Estimates, from a fitted model

ML-estimated energy gap [electron volts]
Zn0.9Fe0.1S (No. 186) | 3.12
SrBaCuO2Cl2 | 2.11
Pr3AsSe5Br2 | 1.84
Y4Ge3O4 | 0.78
Eu0.39Ba0.61Cd2As2 | 0.61
Li2Zn2Se3 | 2.99
Sr1.724H2.447Br0.8I0.2 | 3.34
NaTmSe0.08S1.92 | 3.79
GeTe1.41Se0.59 | 0.71
Na1.9Li0.1IrO3 | 0.34
KCuP3O9 | 3.31
Ga0.15Al6.85Sb3As4 | 1.66
Cs2Mn2Al2PbS7 | 2.59
YBiSSeO | 0.60
C9.92Si0.08H4F2O2S | 3.68
Lu3Bi(SeO)3 | 1.22